ScAgSe2 [P21/c]; ML-DD-r2SCANH with spin-orbit coupling; excess of the least direct gap over the band gap by DD-r2SCANH 0.093 eV
Ba3Fe2GeO9 [P-3m1, #164]; ML-r2SCAN+U; spin polarisation of current 89 %
La3DyO6 [Cmc21, #36]; ML-r2SCAN+U (remark: 4f levels left out); gap slope with pressure -2 meV/GPa
LiCaCoH6 [F-43m, #216]; ML-r2SCAN; largest spin moment within a sphere 1.14 μB
Mo4SeS4O3 [P3]; ML-r2SCAN+rVV10; highest phonon frequency 655 cm-1
C17H19ClO [P-1, #2]; ML-r2SCAN + SOC; valence spin splitting coefficient α 0.0000 eV Å
Rb2BiCl5 [P212121, #19]; ML-r2SCAN shifted to the HSE06 gap; refractive index at 589 nm 1.89
LiHfSbS4 [Imma, #74]; ML-r2SCAN + SOC; r2SCAN gap with the coupling 0.80 eV
BaTeF6 [R-3]; ML-r2SCAN+rVV10; distance to the next conduction band 0.32 eV
MnNi2Rh5 [I4/mmm, #139]; ML-r2SCAN; interband ε2 (1.25 eV) 57.1
Sr3MgH6O6 [R-3]; ML-DD-r2SCANH with spin-orbit coupling; excess of the least direct gap over the band gap by DD-r2SCANH 0.016 eV
Si4H4PdF4N2NbO [Cmce, #64]; ML-r2SCAN+rVV10; distance to the next conduction band 0.03 eV